Li$_{8}$Mg$_{4}$Cd$_{3}$ZnP$_{8}$ in #81; ML-DFT-r2SCAN; ion-clamped dielectric constant (r²SCAN) 7.65
Zn$_{2}$SnSe$_{4}$ in #121; ML-DFT-r2SCAN; high-frequency dielectric constant 6.96
BaNp$_{2}$O$_{6}$ in #162; ML-DFT-r2SCAN; ion-clamped dielectric constant (r²SCAN) 4.37
HfGeC$_{6}$ in #186; ML-DFT-r2SCAN; ion-clamped dielectric constant (r²SCAN) 5.76
GaSn$_{2}$O$_{2}$(AsO$_{4}$) in #36; ML-DFT-r2SCAN; high-frequency dielectric constant 4.19
AlSb$_{24}$As$_{7}$S$_{48}$ in #15; ML-DFT-HSE06; high-frequency dielectric constant 9.0
AlBSe$_{3}$ in #36; ML-DFT-HSE06; high-frequency dielectric constant 6.65
CsWO$_{4}$ in #14; ML-HSE06, on the structure from r²SCANh; ε$_{∞}$ (HSE06) 2.97
TlMgCrF6 in Ima2; ML-DFT-HSE06; high-frequency dielectric constant 2.45
Li$_{7}$Tl$_{2}$Ag$_{7}$Te$_{8}$Se$_{16}$S$_{16}$ in #13; ML-DFT-r2SCAN; ion-clamped dielectric constant (r²SCAN) 9.4
defect chalcopyrite HgAl$_{2}$Te$_{4}$; ML-r²SCAN and r²SCAN+rVV10; high-frequency dielectric constant 8.2
BaVSi$_{2}$O$_{7}$ in #9; ML-r²SCAN+U and HSE06; high-frequency dielectric constant 3.20
TaCrO$_{4}$ in #20; ML-DFT-HSE06; high-frequency dielectric constant 5.05
Cs$_{2}$KInF$_{6}$ in #225; ML-DFT-r2SCAN; ion-clamped dielectric constant (r²SCAN) 2.17
BaB$_{4}$O$_{7}$ in #148; ML-DFT-r2SCAN; ion-clamped dielectric constant (r²SCAN) 2.89
Tl$_{2}$NiH$_{6}$ in #225; ML-DFT-HSE06; high-frequency dielectric constant 6.00